Sr3Ga4O9 (P63cm), neutral O vacancy, O-rich / ML-r2SCAN / unrelaxed formation energy 4.9 eV
TaMo$_{2}$Ni$_{2}$ (P4/mbm), neutral tantalum monovacancy (V$_{\mathrm{Ta}}$), Ta-rich regime / ML-r2SCAN / unrelaxed formation energy 3.6 eV
Te$_{16}$O$_{33}$ (P1), neutral oxygen monovacancy (V$_{\mathrm{O}}$), O-rich regime / ML-r2SCAN / unrelaxed formation energy 2.5 eV
CuTiTe$_{2}$ (I-42d), neutral titanium monovacancy (V$_{\mathrm{Ti}}$), Ti-rich regime / ML-r²SCAN+rVV10 / unrelaxed formation energy 2.0 eV